Cr3Sn2P4Rh3Au3 [I4mm] by ML-r2SCAN => bulk modulus B 124 GPa
BaAs2F12 [P1], titanium at the arsenic position (TiAs) by ML-HSE06 (remark: further charges may be stable) => (1+/0) CTL above the VBM 0.9 eV
Cu6BC5N2 [P3m1] by ML-r2SCAN+rVV10 => estimated electronic band gap 0.0 eV
InAs0.9375Sb0.0625/AlAs on InAs(001) by ML-HSE06 + SOC (remark: this method failed a lab check) => conduction band offset ΔE_c (positive if lower in the first layer) 0.8 eV